Properties predicted by machine learning for possibly hypothetical materials

Within ML-r2SCAN+rVV10, glassy Si19Hf8.7Zr5.7O66.7 (remark: a learned potential made the glass) is found to have an elastic modulus of 83 GPa. Within ML-r2SCAN meta-GGA, Nb8Mo [I4/mmm, #139] is found to have an incompressibility of 181 GPa. K3AuSi4 [Pmmn, #59] was studied in ML-r2SCAN+rVV10, where its r2SCAN-BTE orientationally averaged lattice thermal conductivity at 300 K in the isotopically pure limit equals 0.99 W/(m K). CoGaGe [F-43m, #216] was studied in ML-r2SCAN meta-GGA, where its predicted electronic band gap equals 0.00 eV. amorphous Ni84Y16 oxynitride with 33% N was studied in ML-r2SCAN+rVV10 (remark: a learned potential made the glass), where its density equals 5.75 g cm⁻³. crystalline RuVC2 on a-HfSiO4, with 2 interfacial O atoms per nm² was studied in ML-r2SCAN meta-GGA (remark: a learned potential made the glass), where its unrelaxed W_ad equals 1.47 J/m². Ni2PtHfO6 [Cc] was studied in ML-r2SCAN+U (remark: without LO-TO splitting), where its highest optical phonon frequency at Γ equals 712 cm^-1. BiIr2O7(001) [Imma, #74] was studied in ML-RPBE, where its E_ads(H) from RPBE equals -1.61 eV. KLaRuH6 [F-43m, #216] was studied in ML-r2SCAN meta-GGA, where its predicted electronic band gap equals 2.51 eV. the BiInO3–KTa0.5Nb0.5O3 heterointerface, (001) orientation, at the in-plane lattice constant of LaInO3 was studied in an ML model of a dielectric-dependent hybrid + SOC (remark: this method failed a lab check), where its conduction band discontinuity ΔE_c (positive if higher in KTa0.5Nb0.5O3) equals -0.81 eV. TeOCl2(102) [P21/c, #14] was studied in ML-r2SCAN+rVV10, where its specific surface energy equals 0.20 J/m². Within ML-r2SCAN+rVV10, RbLi4ErBr2Cl6 [Pmc21] is found to have a conduction-band effective mass of 3.7 m₀. a hexagonal Nb3S4(10-10) contact to monoclinic Lu2WO6(001) was studied in ML-r2SCAN+rVV10 with HSE06 band edges (remark: this method failed a lab check), where its n-type barrier height equals 0.63 eV. As on S's site in Hg2OsS4 [P1] (in the growth that favours it most) was studied in ML-r2SCAN+rVV10 with HSE06 band edges (remark: further charges may be stable), where its formation energy (E_F = E_g/2) equals 0.86 eV. Antisite Se on the Bi sublattice in Bi3O2SeSCl [P4/nmm, #129] was studied in ML-r2SCAN with HSE06 band edges (remark: further charges may be stable), where its (1+/0) CTL above the VBM equals 0.79 eV. Na8TaNb7O24 [R3, #146] was studied in ML-r2SCAN meta-GGA, where its conduction-band effective mass equals 2.11 m₀. Within ML-r2SCAN+rVV10, ReF3 [R-3m, #166] is found to have an effective mass of a hole (m*_h) of 8.9 m₀. Within ML-r2SCAN meta-GGA, Ga4Au2Se4S [P-3, #147] is found to have an electronic part of the relative permittivity at the r²SCAN level of 7.76. Within ML-r2SCAN meta-GGA, the Bi–Ga exchange defect in Bi3Ga5S12 [C2/m, #12] (charge: 0) is found to have an energy cost of swapping two nearby atoms of 1.36 eV. the a-SiO2/a-HfO2 interface with Pb–Y oxide interlayer (cation ratio 75:25) was studied in ML-r2SCAN meta-GGA (remark: a learned potential made the glass; this method failed a lab check; the HfO2 is largely crystalline), where its ΔV_th equals -0.797 V. Within ML-r2SCAN meta-GGA, BaLa2F8 [C2/m, #12] is found to have an optical dielectric constant of 2.57. Within ML-DFT-LDA, BaLaScGeO6 [P21/m, #11] is found to have a low-frequency dielectric constant of 26.1. Within ML-HSE06 hybrid DFT, a missing Cd atom in Cd2TeSe [P-4m2, #115] (remark: further charges may be stable) is found to have an acceptor ionization energy (0/1-) of 0.56 eV. Within ML-r2SCAN meta-GGA, the a-SiO2/a-HfO2 interface with Ga–Sr oxide interlayer (cation ratio 50:50) (remark: a learned potential made the glass; this method failed a lab check; the HfO2 is largely crystalline) is found to have a ΔV_th of -0.619 V.